Q: What does an ML model of a dielectric-dependent hybrid+SOC give for Sr0.5Ca0.5TiO3/LaScO3 on LaScO3(001) (remark: this method failed a lab check)?
A: The band offset CBM(second layer) − CBM(first layer) is 2.45 eV.

Task: estimate the ML-r2SCAN+rVV10 result for Ba4CrInTe2S10 (space group P2/m).
Answer: shear modulus G 23.6 GPa

Q: What does ML-r2SCAN+rVV10 with HSE06 band edges give for Sb2Se3(100) grown on Y2O3(110)?
A: The band offset VBM(film) − VBM(substrate) is 1.90 eV.

Task: estimate the ML-HSE06 result for CeMnPBr2 (space group P3m1).
Answer: estimated bandgap energy 1.63 eV

Task: estimate the ML-r2SCAN with hybrid band edges result for an amorphous Sr0.6Si0.4O1.4/4H-SiC gate stack (remark: a learned potential made the glass; this method failed a lab check).
Answer: electron tunneling barrier 0.97 eV

Task: estimate the ML model of a dielectric-dependent hybrid+SOC result for the junction between BaHfxTi1−xO3 (x = 0.75) and PbSnO3, pseudomorphic on KTaO3(001) (remark: this method failed a lab check).
Answer: band offset VBM(first layer) − VBM(second layer) -0.67 eV

Q: What does ML-r²SCAN give for a-SiO2/(Sn,Pr)Ox/a-HfO2 (Sn:Pr = 75:25 in the interlayer) (remark: a learned potential made the glass; this method failed a lab check; the HfO2 is largely crystalline)?
A: The ΔVT is -0.182 V.

Q: What does ML-r2SCAN with hybrid band edges give for amorphous Pr0.7V0.3O1.8 on SiGe (remark: a learned potential made the glass; this method failed a lab check; 4f levels left out)?
A: The electron tunneling barrier is 1.63 eV.